Estimates, from a fitted model

# ML-estimated formation enthalpy [eV/atom]
copper selenate, -0.82
LaB₃, -0.57
GaNi₂S, -0.53
Si0.3Ti0.7H1.5, -0.45
Ag₃La₅O₉, -2.75
KBrO₂F₂, -1.14
Eu₅Sn₃ (P6₃/mcm), -0.82
CsH₂F₃ (P2₁2₁2₁), -2.18
HfTaN₃, -1.47
BiS₀.₅Se₀.₅I, -0.38
FeB2H9, -0.03
Eu₃Gd₂, -0.07
Ta₃.₇₃Ge₀.₂₇ (Pm-3n), -0.10
Rb₁₀Ir₅Br₁₈Cl₁₂, -1.27
Cs₂PrEr₂AuO₅, -2.85
TiCu₅, -0.05
FeCoO₃, -1.52
La(ScO₂)₃ (C2/c), -3.90
Sr₀.₄Ba₀.₆CeO₃, -3.52
AlBS₃, -0.91
ScI₇Se, -0.57
GdSH, -1.70
Sn2O, -0.84